Estimates, from a fitted model

For each compound: ML-estimated formation enthalpy per atom [eV/atom]; ML-estimated shear modulus [gigapascals]; ML-estimated linear thermal expansion coefficient [10⁻⁶/K]; ML-estimated highest phonon frequency [THz]
Y12Mn2Ge11: -0.94 54 12 7.6
TeBr4: -0.39 5.6 36 6.8
MgH8Br2O4 (Pbcn): -1.26 11.3 27 100
MgAl2: -0.04 27.6 20 8.8
FePt13: -0.03 73 9 6.0
SbS3: -0.22 13.1 19 13
NaYCl4: -2.44 8.7 24 8.2
Ta6Si5: -0.58 128 7.8 14
Ir4Sr5: -0.18 23.5 15 6.9
Sn4Bi4CO15: -1.63 43.2 9 33
Lu0.9Ge0.1: -0.35 30.7 11 4.9
CoNi2Cl7: -1.03 13.5 21 11
Si12Pd31: -0.64 54 13 11
BiRh2F9: -1.91 25.2 16 18
V2Se5: -0.64 20.3 15 11
Li2CoBr4: -1.33 10.6 31 9.4
Se0.9Pd0.1: -0.06 10.5 21 8.4
Sb3Pd5: -0.51 24.9 15 5.9
BaTi3Pd2F18: -3.11 17.1 17 21
La4Al3: -0.43 25.0 13 7.8
NaAlSiH2O5: -2.51 36.7 12 76
Mg6N5: -0.80 80 12 22
RuAu: 0.27 75 10 5.6
P3Fe: -0.41 127 7.8 15
TlI3: -0.34 5.8 42 4.6
CoSn4: -0.09 39.5 16 5.9
Re7C3: -0.09 201 6.0 15
FeSiO2: -2.18 57 7.9 28
Ta5Ga4: -0.30 102 8 9.6
TaS: -0.92 99 9 11
NiSbH4S0.02O5.48: -1.27 40.9 17 84
K5H7(Se2O9)2: -1.28 11.1 34 63